ML-r2SCAN+rVV10 gives MgBe2Se3 [Cmc21] an average LTC at 300 K excluding isotope scattering, from r2SCAN Boltzmann transport calculations of 23 W/m·K.
ML-r²SCAN gives Ba1 Hf1 Li2 O18 W7 [P1] (at 300 K) a lattice thermal conductivity κ_pure of isotopically pure material of 6 W/m·K.
ML-r2SCAN+rVV10 gives Mg3 Te4 Zn1 [P-43m] an average LTC at 300 K excluding isotope scattering, from r2SCAN Boltzmann transport calculations of 11 W/m·K.
ML-r2SCAN+U predicts that F2 Fe1 Na1 O6 P2 [C2/m] (at 300 K) has a lattice thermal conductivity κ_pure of isotopically pure material of 1.9 W/m·K.
ML-r2SCAN+U+rVV10 predicts that AlMn5O12 [C2/m] (at 300 K) has a lattice thermal conductivity κ_pure of isotopically pure material of 61 W/m·K.
ML-r2SCAN+rVV10 predicts that CdTe (cadmium(II) telluride) [P63mc] (temperature: 300) has an average LTC at 300 K excluding isotope scattering, from r2SCAN Boltzmann transport calculations of 4 W/m·K.
ML-r²SCAN gives B2 O7 Po2 [C2/m] (at 300 K) a lattice thermal conductivity κ_pure of isotopically pure material of 2.8 W/m·K.
ML-r2SCAN+U gives KCoRhF6 [P312] (at 300 K) a lattice thermal conductivity κ_pure of isotopically pure material of 2.5 W/m·K.
ML-r2SCAN+rVV10 predicts that RbNaHfS3 [C2/c] (at 300 K) has a lattice thermal conductivity κ_pure of isotopically pure material of 1.2 W/m·K.
ML-r2SCAN+U predicts that Ba1 Co1 O8 S2 [P-1] (at 300 K) has a lattice thermal conductivity κ_pure of isotopically pure material of 1.2 W/m·K.
ML-r²SCAN predicts that N2 O2 Sr2 U1 [I4/mmm] (at 300 K) has a lattice thermal conductivity κ_pure of isotopically pure material of 6 W/m·K.
ML-r²SCAN gives Bi1 Co1 Ti1 [F-43m] (at 300 K) a lattice thermal conductivity κ_pure of isotopically pure material of 18 W/m·K.
ML-r²SCAN gives Ba1 Ga2 In2 O7 [Pmn21] (temperature: 300) an average LTC at 300 K excluding isotope scattering, from r2SCAN Boltzmann transport calculations of 2.0 W/m·K.
ML-r2SCAN+rVV10 predicts that SrPb5Cu2S7 [P1] has an average LTC at 300 K excluding isotope scattering, from r2SCAN Boltzmann transport calculations of 0.7 W/m·K.
ML-r²SCAN predicts that C4 Ca1 O12 Zn3 [R32] (temperature: 300) has an average LTC at 300 K excluding isotope scattering, from r2SCAN Boltzmann transport calculations of 2.1 W/m·K.
ML-r²SCAN gives Ga1 O3 Tm1 [P6322] (at 300 K) a lattice thermal conductivity κ_pure of isotopically pure material of 10 W/m·K.
ML-r²SCAN gives B1 La3 Mo1 O9 [P-1] (at 300 K) a lattice thermal conductivity κ_pure of isotopically pure material of 1.7 W/m·K.
ML-r2SCAN+rVV10 predicts that Sb4 Sr5 [Cmce] (at 300 K) has a lattice thermal conductivity κ_pure of isotopically pure material of 1.2 W/m·K.
ML-r²SCAN gives F7 Pb1 Sm1 [P21/c] (at 300 K) a lattice thermal conductivity κ_pure of isotopically pure material of 1.6 W/m·K.
ML-r²SCAN gives Ba3 Be1 La2 Se10 Y2 [P4212] (at 300 K) a lattice thermal conductivity κ_pure of isotopically pure material of 0.9 W/m·K.
ML-r2SCAN+rVV10 gives W2SiO6 [P-3m1] (temperature: 300) an average LTC at 300 K excluding isotope scattering, from r2SCAN Boltzmann transport calculations of 55 W/m·K.
ML-r2SCAN+rVV10 predicts that Ge1 Te4 Ti1 [Cmc21] has an average LTC at 300 K excluding isotope scattering, from r2SCAN Boltzmann transport calculations of 3 W/m·K.
ML-r2SCAN+U gives Be3 Co1 Cu1 O5 [R3m] (at 300 K) a lattice thermal conductivity κ_pure of isotopically pure material of 98 W/m·K.
ML-r²SCAN predicts that NaAl11O17 [Pbca] (temperature: 300) has an average LTC at 300 K excluding isotope scattering, from r2SCAN Boltzmann transport calculations of 6 W/m·K.